Estimated by a model fitted to DFT

compound	method	remark	work of separation [J/m²]
β-Co (110) deposited on Cr2O3 (0001)	ML-r2SCAN+rVV10	this method failed a lab check: work of separation	2.2
NbAs (101) deposited on MgAg (100)	ML-r2SCAN+rVV10	-	2